Estimated by a model fitted to DFT

## chalcopyrite ZnSnSb2(100)/trigonal CuScS2(11-20) interface
estimated r2SCAN+rVV10 results
work of separation (WoS): 0.6 J/m2

## P21/m In6S7(100) on Pnma LaAsTe(001)
estimated r2SCAN+rVV10 results
work of separation (WoS): 0.8 J/m2

## perovskite LaRhO3(110)/hexagonal BeO(0001)B interface
estimated r2SCAN+rVV10 results
work of separation (WoS): 3 J/m2

## orthorhombic BiTi8O7(010)/rhombohedral Zr3O(10-11) interface
estimated r2SCAN+rVV10 results
work of separation (WoS): 2 J/m2

## fluorite-type DyH2(111)/tetragonal CuAu(101) interface
estimated r2SCAN+rVV10 results
work of separation (WoS): 2.2 J/m2

## tetragonal Nb4O5(100)/CsCl-type SmRh(110) interface
estimated r2SCAN+rVV10 results
work of separation (WoS): 3.5 J/m2

## Sn(100) in contact with Cu2O(111) (cuprite type)
estimated r2SCAN+rVV10 results
remark: this method failed a lab check: a work of adhesion's change between two substrates
interfacial cleavage energy: 1.3 J/m2

## Pm-3m BaZrO3(100) on P4/nmm BaZrN2(001)
estimated r2SCAN+rVV10 results
work of separation (WoS): 2.8 J/m2

## cubic SrTiO3(110)/cubic NaBr(100) interface
estimated r2SCAN+rVV10 results
work of separation (WoS): 0.4 J/m2

## hexagonal Hf(0001)/hexagonal BaNiO3(10-10) interface
estimated r2SCAN+rVV10 results
remark: this method failed a lab check: work of separation
work of separation (WoS): 5 J/m2

## trigonal TiTe2(0001)/fluorite-type DyH2(111) interface
estimated r2SCAN+rVV10 results
work of separation (WoS): 1.3 J/m2

## cubic Laves phase YNi2(111)/cubic SrO(100) interface
estimated r2SCAN+rVV10 results
remark: this method failed a lab check: work of separation
work of separation (WoS): 1.3 J/m2

## hexagonal TaB2(10-11)/hexagonal HfB2(10-11) interface
estimated r2SCAN+rVV10 results
work of separation (WoS): 5.6 J/m2

## fcc Cu(100)/cubic Si(100) interface
estimated r2SCAN+rVV10 results
remark: this method failed a lab check: work of separation
work of separation (WoS): 2.6 J/m2

## antiperovskite Ti3AlC(100)/MAX-phase V2GaC(0001) interface
estimated r2SCAN+rVV10 results
work of separation (WoS): 4.6 J/m2

## cubic NiAl(110)/rock-salt ThP(100) interface
estimated r2SCAN+rVV10 results
work of separation (WoS): 2 J/m2